We used a machine-learned model to estimate what the named method would give for every value below; these are not calculations or measurements. Some random noise has been added.

The work of separation (relaxed, with the impurity staying on whichever surface gives the lower energy) that surrogate r2SCAN assigns to the Ni(111)/rutile-type RuO2(110) interface after the addition of S at 3.8 atoms per nm² (remark: not checked against measurements) is about 1.1 J/m2.
When a single Fe interstitial placed at the Rh2Ge (Co2Si type)-on-Ge(111) interface (remark: an idealized interface) is treated with surrogate r2SCAN, the segregation energy per dopant atom is -2.5 eV.
For the Re(0001)/wurtzite-type ZnO(10-10) interface with 2/3 ML of Cl (remark: not checked against measurements), the relaxed work of adhesion at the surrogate r2SCAN level of theory is about 0.03 J/m2.
For Sb(0001) bonded to Ta2C(01-11) (anti-CdI2 structure) with a sheet density of 3.3e14 F atoms per cm² in between (remark: this method has passed no lab check, and failed one on pairs that react), we find the surrogate r2SCAN+rVV10 impurity-modified work of separation to be 0.9 J/m2.
Based on surrogate r2SCAN+rVV10, the work of separation after relaxation for an overlayer of TiN(001) on C-ended W2C(110) (ζ-Fe2N structure) with a sheet density of 1.1e15 F atoms per cm² at the buried interface (remark: this method has passed no lab check, and failed one on pairs that react) is estimated at about 1.73 J/m².
Our surrogate HSE06 estimate of the cumulative binding energy for the dopant-decorated vacancy CSn3V in Ge (remark: all defects neutral) is 2.1 eV.
